Calculated results with some random noise added

approximate HSE run on monoclinic HfO2, defect pair of a C atom occupying an O lattice site and a H interstitial finished: E_b (C_O^{2+} + H_i^{+} → (C_O–H_i)^{3+}, > 0 is attractive) = 1.02 eV